Estimated by a model fitted to DFT

Q: What does ML-estimated r2SCAN+rVV10 give for Zn(0001) on Y-ended YB2(0001) (aluminium diboride structure) (remark: this method has passed no lab check, and failed one on pairs that react)?
A: The work of separation is 1.98 J/m².